Output of a DFT surrogate for real and hypothetical materials (not simulated directly).

With an ML model of a learned potential, we obtain for amorphous Mg61As39 oxide a mass density (ρ) of 3.47 g/cc.
With an ML model of a learned potential, we obtain for amorphous As15Ga11S74 a mass density (ρ) of 2.66 g/cc.
Calculations on amorphous Cu55Ga45 oxide with an ML model of a learned potential yield a mass density (ρ) of 4.20 g/cc.
Calculations on (La₂O₃)₀.₄₈₃(Ta₂O₅)₀.₁₈₃(SiO₂)₀.₃₃₃ glass with an ML model of a learned potential yield a mass density (ρ) of 6.00 g/cc.
With an ML model of a learned potential, we obtain for amorphous Ge18Si7Sb6S56Se13 a mass density (ρ) of 2.73 g/cc.
With an ML model of a learned potential, we obtain for (MgO)₀.₆₅₉(Al₂O₃)₀.₂₂(TiO₂)₀.₁₂₂ glass a mass density (ρ) of 3.06 g/cc.
Calculations on Ge₈As₁₆Te₂₀Se₅₆ glass (at.%) with an ML model of a learned potential yield a mass density (ρ) of 4.50 g/cc.
With an ML model of a learned potential, we obtain for amorphous As41Sb26Se22Te11 a mass density (ρ) of 5.21 g/cc.
Calculations on amorphous S93Mg7 oxynitride with 15% N with an ML model of a learned potential yield a mass density (ρ) of 2.96 g/cc.
Calculations on amorphous Si86Ta8Sr6 oxynitride with 20% N with an ML model of a learned potential yield a mass density (ρ) of 3.02 g/cc.
With an ML model of a learned potential, we obtain for amorphous Si74Mg16La10 oxide a mass density (ρ) of 2.75 g/cc.
Calculations on amorphous Si62Mg31Y7 oxynitride with 23% N with an ML model of a learned potential yield a mass density (ρ) of 2.89 g/cc.
With an ML model of a learned potential, we obtain for Ta₀.₇₄Ti₀.₂₆O₁.₃₆₃N₀.₆₇₁ glass a mass density (ρ) of 6.09 g/cc.
With an ML model of a learned potential, we obtain for V₁₀As₃₇Sb₂₉S₂₄ glass (at.%) a mass density (ρ) of 4.71 g/cc.
With an ML model of a learned potential, we obtain for amorphous Si88La12 oxynitride with 17% N a mass density (ρ) of 2.92 g/cc.
Calculations on Ga₂₀As₈Te₄₉S₂₃ glass (at.%) with an ML model of a learned potential yield a mass density (ρ) of 4.84 g/cc.